Surrogate-model predictions

estimated r2SCAN+rVV10 gives cubic ZrRu(100) with a tetragonal YSi2(001) overlayer a work of interfacial separation of 4.61 J/m2.